Properties predicted by machine learning for materials that may not exist.

ML-r²SCAN predicts that Pr8Mo3WO24 (space group I41/acd) has a low-frequency dielectric constant of 16.3.